Approximate values from a learned model

When a film of BeAu on AlGaN2 (10-10) is calculated with ML-r²SCAN, the interface energy is 0.43 J/m².
We ran ML-r²SCAN on a film of Sc2Pt on Ge (111) and found that its interface energy is -0.26 J/m².
We ran ML-r²SCAN on a film of Mo2C on AlGaN2 (000-1) and found that its interface energy is 0.98 J/m².
We ran ML-r²SCAN on Pt3In on Si(001), with segregated H and found that its interface energy is -0.97 J/m².
When a film of Mo2S3 on CdZnTe2 (110) is calculated with ML-r²SCAN, the interface energy is 0.48 J/m².
When a film of YGa on InAlP2 (110) is calculated with ML-r²SCAN, the interface energy is -0.86 J/m².
We ran ML-r²SCAN on a film of Nb5Si3 on CdZnTe2 (001) and found that its interface energy is 1.18 J/m².
We ran ML-r²SCAN on a film of TiOs on InAlAs2 (110) and found that its interface energy is 1.17 J/m².
When HfNi2Si2 on AlSb(110) is calculated with ML-r²SCAN, the interface energy is 1.17 J/m².
We ran ML-r²SCAN on a film of Zr2Rh on AlAs (001) and found that its interface energy is 0.05 J/m².
We ran ML-r²SCAN on a film of Ni2P on CdS (10-10) and found that its interface energy is 0.97 J/m².
When a film of Zr2Cu on AlGaN2 (10-10) is calculated with ML-r²SCAN, the interface energy is -0.88 J/m².